Approximate values from a learned model for materials that may not exist (not first-principles results).

Within ML-r2SCAN+rVV10, Mo(110) on Co-ended CoSi(111) (FeSi structure) is found to have a spacing of 1.73 Å. Within ML-r2SCAN+rVV10, a film of CuZn(110) on magnesium fluoride (101) is found to have a spacing of 2.36 Å.